Predictions of a model fitted to DFT for known or invented materials (not calculations)

Formula, Symmetry, Method, Hole eff. mass [m₀]
FrCuTe₃Se, P2₁2₁2₁, ML-r2SCAN+rVV10, 1.88
KW₂O₅(AsO₄), P2₁2₁2₁, ML-DFT-r2SCAN, 4.8
Sc4PtOSe6, P63mc, ML-DFT-r2SCAN, 1.20
C₃₈H₃₈O₄, P1̄, ML-r2SCAN+rVV10, 8.9
LiSrMgGaS4, I-4, ML-DFT-r2SCAN, 1.11
Mo₁₅W₇Se₄₄, P6̄2m, ML-DFT-r2SCAN, 1.52
Li₆DyTh₃H₂Cl₂₅, P1̄, ML-r2SCAN+rVV10, 9.8
MgAl₂TeSe₆, C2/c, ML-r2SCAN+rVV10, 1.12
Mn₃AgHO₂F₁₅, P1, ML-r2SCAN+U, 10.2
ScNb3O9, P-3, ML-DFT-r2SCAN, 8.1
Ca5P8, C2/m, ML-DFT-r2SCAN, 0.71
C16H14F3N3O3, P-1, ML-r2SCAN+rVV10, 12.3
Sr₂La₂Mn₂GeWO₁₂, R3̄, ML-r2SCAN+U, 4.0
LaGd₃Cl₁₂, Cm, ML-r2SCAN+rVV10, 3.6
TlCuPTeSe2, P21/c, ML-DFT-r2SCAN, 1.51
K₂CoS₂, Ibam, ML-r2SCAN+rVV10, 5.2
RaV2(P2O7)2, P-1, ML-r2SCAN+U, 10.8
Rb2Ce2CdSe3S3, C2, ML-r2SCAN+rVV10, 2.78
LaSe2I2, P-1, ML-r2SCAN+rVV10, 3.13
MgWO₃, P1̄, ML-DFT-r2SCAN, 3.5
TlFeAlF₆, C2, ML-r2SCAN+U, 48
Ac₄FeGa₃O₁₂, R3̄c, ML-r2SCAN+U, 2.21
Tl₅P₄C₈F₉, Cmc2₁, ML-DFT-r2SCAN, 2.21
Fr₄MnCl₆, R3̄c, ML-r2SCAN+U+rVV10, 14.0
CdF₂·2H₂O, C222₁, ML-DFT-r2SCAN, 3.3
Ba₂IBrF₂, P2₁/m, ML-r2SCAN+rVV10, 2.08
LiAs₃O₈, C2/m, ML-DFT-r2SCAN, 2.15
CsLi₂VSb₄O₁₄, I4̄2m, ML-DFT-r2SCAN, 5.4
C16H12N2Se, P1, ML-r2SCAN+rVV10, 6.9
Al3LaS6, P21/m, ML-r2SCAN+rVV10, 1.07
BiIn₂O₃F₃, Pnma, ML-r2SCAN+rVV10, 2.89
CdHgCr₄S₈, F4̄3m, ML-DFT-r2SCAN, 3.10